Q: What does an ML model of the study of adsorption in HSE06+D4 (starting from r²SCAN's structures) give for the (101) surface of AgCoZrTiTe6 (space group Cm)?
A: The ΔE_H* (HSE06+D4) is 0.05 eV.